According to ML-r²SCAN, Li₂Ca₃La₃InNi₂ (C2/m) has an enthalpy of formation of -0.2 eV/atom.